1. gadolinium copper oxide (Gd3CuO6) (#2), (2-11)-oriented surface: ML-r2SCAN ionization potential 5.93 eV